Approximate values from a learned model for possibly hypothetical materials (not simulated directly):

Q: What does ML-GW (G0W0 from HSE06) give for W2Cu2CdMn4O14 (P-1, no. 2)?
A: The estimated band-gap energy is 1.80 eV.